InMo(PO$_{4}$)$_{3}$ (space group R$\bar{3}$, #148), at 300 K; ML-r2SCAN+U; frequency at 90% cumulative lattice thermal conductivity 300 cm-1
Ba$_{2}$Na$_{5}$Co$_{2}$Te$_{5}$Br$_{3}$ (space group P2$_{1}$/c, #14), at 300 K; ML-r²SCAN; frequency at 90% cumulative lattice thermal conductivity 83 cm-1
SrZnInSnP$_{3}$ (space group P$\bar{1}$, #2), at 300 K; ML-r²SCAN; frequency at 90% cumulative lattice thermal conductivity 97 cm-1
SrY4InAgTe2S7 (space group Cmcm), at 300 K; ML-r²SCAN; frequency at 90% cumulative lattice thermal conductivity 156 cm-1
BiMnO(PO4) (space group P-1), at 300 K; ML-r2SCAN+U; frequency at 90% cumulative lattice thermal conductivity 155 cm-1
Cu5AlTe4 (space group I-42m), at 300 K; ML-r2SCAN+rVV10; frequency at 90% cumulative lattice thermal conductivity 65.7 cm-1
YWN$_{3}$ (space group R3c, #161), at 300 K; ML-r²SCAN; frequency at 90% cumulative lattice thermal conductivity 215 cm-1
Na30Be2Zn3S20 (space group P42/n), at 300 K; ML-r²SCAN; frequency at 90% cumulative lattice thermal conductivity 122 cm-1
SrSb2O6 (space group P63/mcm), at 300 K; ML-r²SCAN; frequency at 90% cumulative lattice thermal conductivity 213 cm-1
NaSi$_{4}$As$_{5}$ (space group P2$_{1}$/m, #11), at 300 K; ML-r2SCAN+rVV10; frequency at 90% cumulative lattice thermal conductivity 166 cm-1
RaMgMnTe3 (space group Cmcm), at 300 K; ML-r2SCAN+rVV10; frequency at 90% cumulative lattice thermal conductivity 89 cm-1
Ba$_{3}$MoSe$_{6}$ (space group R$\bar{3}$, #148), at 300 K; ML-r²SCAN; frequency at 90% cumulative lattice thermal conductivity 64.8 cm-1